Neural-network predictions (not first-principles results):

Calculations on Ba1 La1 O4 Rh1 (#2) with ML-HSE06 hybrid DFT yield a predicted band-gap energy of 2.29 eV.
Calculations on manganese(II) tungstate (MnWO4) (#62) with ML-HSE06 hybrid DFT yield a predicted band-gap energy of 3.95 eV.
Calculations on Be1 Mg1 S4 Zn2 (#7) with ML-HSE06+D3 yield a predicted band-gap energy of 4.34 eV.
Calculations on Ca6 Gd3 Mg2 O24 Ta5 (#2) with ML-HSE06 hybrid DFT yield a predicted band-gap energy of 1.27 eV.